Neural-network predictions for real and hypothetical materials (not first-principles results).

crystal, space group, functional, estimated band gap [eV]
Ir8Sn6CuIn2Mg3, "P4/m, #83", ML-HSE, 0.00
Ru16Sr7NaO48, "P-31m, #162", ML-HSE, 1.80
Ca9BaAs2S8, "Pnma, #62", ML-HSE, 1.31
SnCs2As2, "Ibam, #72", ML-DD-r2SCANH with spin-orbit coupling, 2.11
PdLa6Br10, "P1, #1", ML-HSE, 0.76
Ga3V3RaSiSe12, "P21, #4", ML-HSE06+D3, 1.81
KPb4LaSe6, I41/amd, ML-HSE, 1.44
Al4GeSe3S, P1, ML-evGW0, 3.35
YCrTe3, Pnma, ML-HSE, 0.21
Al2Si2O7, "I-4m2, #119", ML-DD-RSH-CAM with spin-orbit coupling, 9.49
Cu8Bi4O4S7, "P21/m, #11", ML-HSE, 0.07
PtGe5As2, P-1, ML-HSE, 0.07
Sr2GeP2, "P21/c, #14", ML-G0W0 with spin-orbit coupling, 1.28
Ca24P15AsO64, R3m, ML-HSE, 5.97
WTa2TiO10, "P21/m, #11", ML-HSE, 3.57
WSrON2, "P31, #144", ML-HSE, 1.89
Sn3O4 (tritin tetraoxide), "P42/mbc, #135", ML-GW (G₀W₀@r2SCAN), 2.98
SnH8PbC5O5, "Pmmn, #59", ML-DD-RSH-CAM with spin-orbit coupling, 5.65
Ir2Te, "Pnma, #62", ML-HSE, 0.00
SnSr4TeSe, "Pnma, #62", ML-G0W0 with spin-orbit coupling, 1.04
AlZnON, "P21/c, #14", ML-DD-r2SCANH with spin-orbit coupling, 4.58
In3AlSb4, C222, ML-DD-r2SCANH with spin-orbit coupling, 0.66
In3CuSb2Te2, "Cm, #8", ML-HSE, 0.57
Ga2ZnTeAs4, "I-42m, #121", ML-G0W0 with spin-orbit coupling, 1.02